* largely disordered Ta3Y/a-HfO2 stack: ML-r²SCAN (remark: a learned potential made the glass) unrelaxed work of adhesion 4.0 J/m^2